These calculated values have been blurred a little, so none is exact.

With approximate DFT-HSE06, the Eb (positive means attraction) for neutral pair from neutral constituents for O on Se's site next to O on Se's site in 2H-WSe2 (P63/mmc) is 0.19 eV.
Applied to V(B)–O(N) in h-boron nitride (remark: v_B can rearrange into a lower defect), approximate DFT-HSE06 gives the Eb (positive means attraction) for neutral pair from neutral constituents as about 6.56 eV.
For H(i)–S(O) in α-quartz silica, the Eb (positive means attraction) for neutral pair from neutral constituents expected from approximate DFT-HSE06 is 0.1 eV.
Checked the approximate DFT-HSE06 Eb (positive means attraction) for neutral pair from neutral constituents for H(i)–Al(Si) in 4H-silicon carbide (P63mc, hexagonal) and got 3.35 eV.
If you need the Eb (positive means attraction) for neutral pair from neutral constituents for Zn(Ga)–In(Ga) in monoclinic gallium oxide, approximate DFT-HSE06 gives -0.1 eV.
The approximate DFT-HSE06 functional places the Eb (positive means attraction) for neutral pair from neutral constituents for H(i)–Si(As) in ZB gallium arsenide at 2.7 eV.
We consider Mg(Zr)–C(O) in monoclinic zirconia, for which the approximate DFT-HSE06 Eb (positive means attraction) for neutral pair from neutral constituents is 5.0 eV.
In the approximate DFT-HSE06 description of Ni(i)–Se(Si) in silicon-I, the Eb (positive means attraction) for neutral pair from neutral constituents is about 0.2 eV.
The table lists the approximate DFT-HSE06 Eb (positive means attraction) for neutral pair from neutral constituents for Sn(Ga)–C(N) in wurtzite gallium nitride as about 3.63 eV.
The Eb (positive means attraction) for neutral pair from neutral constituents for interstitial H next to interstitial N in 4H-SiC (P63mc) (remark: N_i can rearrange into a lower defect), according to approximate DFT-HSE06, is 3.64 eV.
